Estimated by a model fitted to DFT

formula & space group & system & theory & remark & result \\
\hline
tetragonal strontium titanium oxide & I4/mcm & Se–Ge complex (Se$_\text{O}$–Ge$_\text{Ti}$) & ML-estimated HSE06 hybrid DFT & - & E$_{b}$ for Ge$_\text{Ti}^{0}$ + Se$_\text{O}^{+2}$ → (Ge$_\text{Ti}$–Se$_\text{O}$)$^{+2}$ (isolated defects minus complex) 0.19 eV \\
α-quartz silicon dioxide & - & Li–Al complex (Li$_\text{i}$–Al$_\text{Si}$) & ML-HSE06 hybrid DFT & shallow levels aren't counted & ε(+1/0) − E$_{v}$ 0.31 eV \\
HfO2 & Pca21 & Sr on Hf's site next to interstitial F & surrogate HSE06 hybrid DFT & shallow levels aren't counted & E$_{c}$ − ε(0/-1) 5.15 eV \\
3C-silicon carbide & F$\bar{4}$3m & W–Al complex (W$_\text{Si}$–Al$_\text{Si}$) & estimated HSE06 hybrid DFT & - & E$_{b}$ for Al$_\text{Si}^{-1}$ + W$_\text{Si}^{+1}$ → (Al$_\text{Si}$–W$_\text{Si}$)$^{0}$ (isolated defects minus complex) 0.58 eV \\
anatase TiO2 & I41/amd & Cl on O's site next to Cl on O's site & ML-predicted HSE06 hybrid DFT & - & E$_{b}$ for Cl$_\text{O}^{+3}$ + Cl$_\text{O}^{+3}$ → (Cl$_\text{O}$–Cl$_\text{O}$)$^{+6}$ (isolated defects minus complex) -0.29 eV \\
rutile stannic oxide & - & Zn–Mg complex (Zn$_\text{Sn}$–Mg$_\text{Sn}$) & ML-HSE06 hybrid DFT & shallow levels aren't counted & ε(-2/-3) − E$_{v}$ 2.18 eV \\
InGaZnO4 & P2/m & Be on Ga's site next to Re on Ga's site, an ordered alloy & surrogate HSE06 hybrid DFT & shallow levels aren't counted & ε(+1/0) − E$_{v}$ 2.64 eV \\
diamond-cubic germanium & Fd$\bar{3}$m & Sb–C complex (Sb$_\text{Ge}$–C$_\text{Ge}$) & ML-HSE06 hybrid DFT & shallow levels aren't counted & ε(+1/0) − E$_{v}$ 0.64 eV \\
bromellite (beryllia) & - & Cl–Li complex (Cl$_\text{i}$–Li$_\text{Be}$) & ML-predicted HSE06 hybrid DFT & - & E$_{b}$ for Li$_\text{Be}^{-1}$ + Cl$_\text{i}^{0}$ → (Li$_\text{Be}$–Cl$_\text{i}$)$^{-1}$ (isolated defects minus complex) 0.61 eV \\
wurtzite GaN & P63mc & interstitial Li next to interstitial N & surrogate HSE06 hybrid DFT & shallow levels aren't counted & ε(+2/+1) − E$_{v}$ 1.11 eV \\
monoclinic gallia & - & Ga–Cu complex (Ga$_\text{i}$–Cu$_\text{Ga}$) & ML-predicted HSE06 hybrid DFT & - & E$_{b}$ for Cu$_\text{Ga}^{0}$ + Ga$_\text{i}^{+3}$ → (Cu$_\text{Ga}$–Ga$_\text{i}$)$^{+3}$ (isolated defects minus complex) 1.01 eV \\
monoclinic zirconium oxide & - & vacancy–P complex (V$_\text{O}$–P$_\text{O}$) & estimated HSE06 hybrid DFT & - & E$_{b}$ for P$_\text{O}^{+6}$ + V$_\text{O}^{+2}$ → (P$_\text{O}$–V$_\text{O}$)$^{+8}$ (isolated defects minus complex) -1.21 eV \\
ZB gallium(III) arsenide & - & Ga–Cl complex (Ga$_\text{As}$–Cl$_\text{As}$) & estimated HSE06 hybrid DFT & - & E$_{b}$ for Cl$_\text{As}^{+2}$ + Ga$_\text{As}^{-2}$ → (Cl$_\text{As}$–Ga$_\text{As}$)$^{0}$ (isolated defects minus complex) 1.23 eV \\
TiSi$_{2}$ (titanium disilicide) & Fddd & Ba–vacancy pair moving on the Ti sublattice, C54 & ML-predicted r2SCAN meta-GGA & - & migration barrier 3.76 eV \\
zinc blende boron arsenide & - & Sc–Sb complex (Sc$_\text{B}$–Sb$_\text{B}$) & ML-estimated HSE06 hybrid DFT & - & E$_{b}$ for Sb$_\text{B}^{+1}$ + Sc$_\text{B}^{0}$ → (Sb$_\text{B}$–Sc$_\text{B}$)$^{+1}$ (isolated defects minus complex) 0.02 eV \\
diamond cubic silicon & - & Na–Li complex (Na$_\text{i}$–Li$_\text{Si}$) & ML-estimated HSE06 hybrid DFT & - & E$_{b}$ for Li$_\text{Si}^{-1}$ + Na$_\text{i}^{+1}$ → (Li$_\text{Si}$–Na$_\text{i}$)$^{0}$ (isolated defects minus complex) 0.84 eV \\
In2O3 & Ia-3 & H migration by the interstitial mechanism, bixbyite, charge -1 & estimated HSE06 hybrid DFT & - & migration barrier 1.31 eV \\
MgO & Fm-3m & P migration by the interstitial mechanism, rock-salt, charge +1 & surrogate r2SCAN meta-GGA & - & migration barrier 1.23 eV \\
C & Fd-3m & B on C's site next to interstitial Be & estimated HSE06 hybrid DFT & - & E$_{b}$ for B$_\text{C}^{-1}$ + Be$_\text{i}^{0}$ → (B$_\text{C}$–Be$_\text{i}$)$^{-1}$ (isolated defects minus complex) 0.01 eV \\
wurtzite ZnO & P63mc & In on Zn's site next to interstitial C & estimated HSE06 hybrid DFT & - & E$_{b}$ for n-type limit, E$_{F}$ = E$_{c}$ (isolated defects minus complex) 0.1 eV \\
CaF$_{2}$ (calcium fluoride) & Fm$\bar{3}$m & N–C complex (N$_\text{F}$–C$_\text{F}$) & surrogate HSE06 hybrid DFT & - & E$_{b}$ for C$_\text{F}^{+1}$ + N$_\text{F}^{-1}$ → (C$_\text{F}$–N$_\text{F}$)$^{0}$ (isolated defects minus complex) 4.38 eV \\
HfZrO$_{4}$ (HZO) & Pc & In–Cd complex (In$_\text{Hf}$–Cd$_\text{Zr}$), modeled as an ordered alloy & ML-estimated HSE06 hybrid DFT & - & E$_{b}$ for Cd$_\text{Zr}^{-2}$ + In$_\text{Hf}^{-1}$ → (Cd$_\text{Zr}$–In$_\text{Hf}$)$^{-3}$ (isolated defects minus complex) -0.2 eV \\
Y$_{3}$Al$_{5}$O$_{12}$ (yttrium aluminum garnet) & Ia$\bar{3}$d & interstitial In (In$_\text{i}$) diffusion, garnet, charge state +1 & ML-estimated r2SCAN meta-GGA & - & migration barrier 0.82 eV \\
θ-aluminium oxide & C2/m & K–vacancy complex (K$_\text{i}$–V$_\text{O}$) & surrogate HSE06 hybrid DFT & - & E$_{b}$ for E$_{F}$ = E$_{v}$ + E$_{g}$/2 (isolated defects minus complex) 0.52 eV \\
GeO$_{2}$ (germanium oxide) & P3$_{1}$21 & interstitial Mn (Mn$_\text{i}$) diffusion, α-quartz, charge state +1 & ML-estimated HSE06 hybrid DFT & - & migration barrier 0.28 eV \\
h-boron nitride & P6$_{3}$/mmc & Ni–vacancy complex (Ni$_\text{i}$–V$_\text{N}$) & ML-HSE06 hybrid DFT & - & E$_{b}$ for neutral pair from neutral constituents (isolated defects minus complex) 2.89 eV \\
ZnSe (zinc(II) selenide) & F$\bar{4}$3m & Sn–vacancy pair moving on the Zn sublattice, zinc-blende, charge state 0 & ML-estimated HSE06 hybrid DFT & - & migration barrier 1.68 eV \\
ZnTe (zinc telluride) & F$\bar{4}$3m & interstitial Ta (Ta$_\text{i}$) diffusion, zinc-blende, charge state -1 & ML-predicted r2SCAN meta-GGA & - & migration barrier 1.4 eV \\
zinc blende SiGe & - & Ni–vacancy complex (Ni$_\text{i}$–V$_\text{Ge}$), modeled as an ordered alloy & estimated HSE06 hybrid DFT & - & E$_{b}$ for V$_\text{Ge}^{0}$ + Ni$_\text{i}^{0}$ → (V$_\text{Ge}$–Ni$_\text{i}$)$^{0}$ (isolated defects minus complex) 1.54 eV \\
GaP (gallium(III) phosphide) & F$\bar{4}$3m & interstitial Br (Br$_\text{i}$) diffusion, zinc-blende, charge state -1 & surrogate r2SCAN meta-GGA & - & migration barrier 0.92 eV \\
GaSb (gallium antimonide) & F$\bar{4}$3m & interstitial Zr (Zr$_\text{i}$) diffusion, zinc-blende, charge state +1 & ML-estimated HSE06 hybrid DFT & - & migration barrier 1.68 eV \\
wurtzite aluminum nitride & P6$_{3}$mc & Ge–As complex (Ge$_\text{Al}$–As$_\text{Al}$) & ML-HSE06 hybrid DFT & - & E$_{b}$ for As$_\text{Al}^{+2}$ + Ge$_\text{Al}^{+1}$ → (As$_\text{Al}$–Ge$_\text{Al}$)$^{+3}$ (isolated defects minus complex) -1.11 eV \\